Estimated by a model fitted to DFT

hafnium dioxide (Pca2_1, no. 29), Lu_Hf-Ca_Hf by ML-predicted hybrid DFT (HSE06) (remark: shallow levels aren't counted) → (0/-) defect level above the top of the valence band 0.89 eV